Surrogate-model predictions for real and hypothetical materials (not calculations).

We ran ML-r2SCAN on ScVSiAl<sub>4</sub> (P4/mmm) and found that its absorption of a small sphere in water (400 to 700 nm) is 12.4 μm²/μm³.

We ran ML-r2SCAN on Hf3Zr2Ti2Nb2Fe3 (P21/m) and found that its absorption of a small sphere in water (400 to 700 nm) is 12.1 μm²/μm³.

When Ga<sub>3</sub>RuHf<sub>2</sub> (P6<sub>3</sub>/mmc) is calculated with ML-r2SCAN, the absorption of a small sphere in water (400 to 700 nm) is 12.2 μm²/μm³.

We ran ML-r2SCAN on AuRuIn (P6<sub>3</sub>/mmc) and found that its absorption of a small sphere in water (400 to 700 nm) is 15.6 μm²/μm³.

We ran ML-r²SCAN+rVV10 on Mg<sub>4</sub>PtAg (C2/m) and found that its absorption of a small sphere in water (400 to 700 nm) is 17.2 μm²/μm³.

We ran ML-r2SCAN on ordered Mg<sub>1.5</sub>Zn<sub>0.5</sub>Au<sub>3</sub> (P2<sub>1</sub>/m) and found that its absorption of a small sphere in water (400 to 700 nm) is 16.3 μm²/μm³.

When AlTiHf<sub>2</sub> (P4/mmm) is calculated with ML-r2SCAN, the absorption of a small sphere in water (400 to 700 nm) is 14.0 μm²/μm³.

We ran ML-r2SCAN on Ag<sub>8</sub>ZrSb<sub>4</sub> (I4/m) and found that its absorption of a small sphere in water (400 to 700 nm) is 11.9 μm²/μm³.

We ran ML-r²SCAN+rVV10 on Si<sub>6</sub>Se (Pmma) and found that its absorption of a small sphere in water (400 to 700 nm) is 4.35 μm²/μm³.

We ran ML-r2SCAN on Be<sub>2</sub>Pt<sub>4</sub>Pd<sub>3</sub> (C2/m) and found that its absorption of a small sphere in water (400 to 700 nm) is 16.0 μm²/μm³.

When Mg<sub>4</sub>AuCu<sub>2</sub> (R-3m) is calculated with ML-r2SCAN, the absorption of a small sphere in water (400 to 700 nm) is 16.3 μm²/μm³.

We ran ML-r2SCAN on NiCu<sub>7</sub>Hf<sub>16</sub>Ge<sub>32</sub> (P4<sub>2</sub>/nmc) and found that its absorption of a small sphere in water (400 to 700 nm) is 11.7 μm²/μm³.

We ran ML-r2SCAN on Ag<sub>4</sub>SrMg (Imm2) and found that its absorption of a small sphere in water (400 to 700 nm) is 30.9 μm²/μm³.

When SnMo<sub>4</sub>C<sub>2</sub>P (P-6m2) is calculated with ML-r2SCAN, the absorption of a small sphere in water (400 to 700 nm) is 13.9 μm²/μm³.

We ran ML-r2SCAN on Co<sub>4</sub>LuB<sub>4</sub> (R3) and found that its absorption of a small sphere in water (400 to 700 nm) is 14.3 μm²/μm³.

We ran ML-r²SCAN+rVV10 on Ba2MgTe (R3m) and found that its absorption of a small sphere in water (400 to 700 nm) is 25.5 μm²/μm³.

When La12Yb2Al7Ga3 (C2/m) is calculated with ML-r2SCAN, the absorption of a small sphere in water (400 to 700 nm) is 16.3 μm²/μm³.

We ran ML-r2SCAN on MnAgOTe (P4/nmm) and found that its absorption of a small sphere in water (400 to 700 nm) is 8.56 μm²/μm³.

When Zn<sub>3</sub>Ta<sub>3</sub>N (Fd-3m) is calculated with ML-r2SCAN, the absorption of a small sphere in water (400 to 700 nm) is 13.5 μm²/μm³.

When Nb4GaCo2Rh (Cmcm) is calculated with ML-r2SCAN, the absorption of a small sphere in water (400 to 700 nm) is 10.7 μm²/μm³.

When Zn<sub>5</sub>Ba (Cmcm) is calculated with ML-r2SCAN, the absorption of a small sphere in water (400 to 700 nm) is 12.1 μm²/μm³.

We ran ML-r2SCAN on ZnIr<sub>6</sub>Co (C2/m) and found that its absorption of a small sphere in water (400 to 700 nm) is 7.95 μm²/μm³.

We ran ML-r2SCAN on Ga<sub>2</sub>NiLa<sub>3</sub> (Pnma) and found that its absorption of a small sphere in water (400 to 700 nm) is 17.3 μm²/μm³.

We ran ML-r2SCAN on AuRhIrZr (Pmmm) and found that its absorption of a small sphere in water (400 to 700 nm) is 6.87 μm²/μm³.

When BiZn<sub>2</sub>La<sub>5</sub> (I4/mcm) is calculated with ML-r2SCAN, the absorption of a small sphere in water (400 to 700 nm) is 23.1 μm²/μm³.

When SnSc<sub>12</sub>Y<sub>4</sub> (Im-3m) is calculated with ML-r2SCAN, the absorption of a small sphere in water (400 to 700 nm) is 22.8 μm²/μm³.

We ran ML-r2SCAN on Rh<sub>3</sub>IrCu<sub>8</sub>Ga<sub>12</sub>Hf<sub>12</sub> (P1) and found that its absorption of a small sphere in water (400 to 700 nm) is 12.6 μm²/μm³.

We ran ML-r2SCAN on Al<sub>2</sub>Cu<sub>4</sub>Mg<sub>3</sub> (C2/m) and found that its absorption of a small sphere in water (400 to 700 nm) is 13.1 μm²/μm³.

We ran ML-r2SCAN on SnIr<sub>2</sub>YSb (P4/nmm) and found that its absorption of a small sphere in water (400 to 700 nm) is 16.0 μm²/μm³.

We ran ML-r2SCAN on Ga<sub>3</sub>SnRh<sub>4</sub>Y<sub>2</sub> (I4/mmm) and found that its absorption of a small sphere in water (400 to 700 nm) is 19.9 μm²/μm³.

We ran ML-r2SCAN on Au<sub>2</sub>PtZn<sub>6</sub>Sr<sub>3</sub> (C2/m) and found that its absorption of a small sphere in water (400 to 700 nm) is 26.1 μm²/μm³.

We ran ML-r2SCAN on SrLaNi2Ge4 (Amm2) and found that its absorption of a small sphere in water (400 to 700 nm) is 17.4 μm²/μm³.